Machine-learning estimates, not calculations

Task: estimate the ML-estimated r2SCAN+rVV10 result for Pca21 HfO2(100) on R-3c InBO3(10-14).
Answer: work of separation 1.32 J/m2

Q: What does ML-estimated r2SCAN+rVV10 give for orthorhombic perovskite-type YAlO3(100) with an Al(111) overlayer (remark: this method failed a lab check: a work of adhesion's change between two substrates)?
A: The work of separation is 1.15 J/m2.

Task: estimate the ML-estimated r2SCAN+rVV10 result for Sr-terminated orthorhombic perovskite-type SrZrO3(010) with a Re(0001) overlayer (remark: this method failed a lab check: a work of adhesion's change between two substrates).
Answer: work of separation 0.99 J/m2

Task: estimate the ML-estimated r2SCAN+rVV10 result for the Ca2Si(001)/Cs2P3(100) interface.
Answer: work of separation 0.57 J/m2

Q: What does ML-estimated r2SCAN+rVV10 give for the VTc(110)/tetragonal GeO2(100) interface (remark: this method failed a lab check: work of separation)?
A: The work of separation is 3.7 J/m2.

Q: What does ML-estimated r2SCAN+rVV10 give for the ZrB2(0001)/Ru(10-10) interface?
A: The work of separation is 5.78 J/m2.

Q: What does ML-estimated r2SCAN+rVV10 give for the Hf2Si(001)/MgGeP2(110) interface (remark: this method failed a lab check: work of separation)?
A: The work of separation is 3.31 J/m2.

Task: estimate the ML-estimated r2SCAN+rVV10 result for rock salt-type ScN(001) with a Pb(111) overlayer (remark: this method failed its lab check).
Answer: work of separation 0.62 J/m2

Q: What does ML-estimated r2SCAN+rVV10 give for Fd-3m LaRu2(111) on P63/mmc Dy(0001)?
A: The work of separation is 2.66 J/m2.

Q: What does ML-estimated r2SCAN+rVV10 give for the HfSi(001)/Cu2ZnGeSe4(101) interface (remark: this method failed a lab check: work of separation)?
A: The work of separation is 1.69 J/m2.

Task: estimate the ML-estimated r2SCAN+rVV10 result for the MgCu2(110)/AlInP2(100) [zincblende (110)] interface (remark: this method failed a lab check: work of separation).
Answer: work of separation 1.84 J/m2

Task: estimate the ML-estimated r2SCAN+rVV10 result for the B13C2(0001)/Pd7Se2(100) interface.
Answer: work of separation 3.64 J/m2

Q: What does ML-estimated r2SCAN+rVV10 give for the monoclinic MoO2(100)/ScCl3(0001) interface (remark: this method failed a lab check: work of separation)?
A: The work of separation is 0.36 J/m2.

Task: estimate the ML-estimated r2SCAN+rVV10 result for the Ru(10-11)/fcc Co(111) interface.
Answer: work of separation 5.04 J/m2

Task: estimate the ML-estimated r2SCAN+rVV10 result for Ag(001) on TiAl-ended Ti3AlN(001) (antiperovskite structure) (remark: this method has passed no lab check, and failed one on pairs that react).
Answer: work of separation 2.32 J/m2

Q: What does ML-estimated r2SCAN+rVV10 give for the AgInS2(101)/AgGaSe2(101) interface?
A: The work of separation is 0.83 J/m2.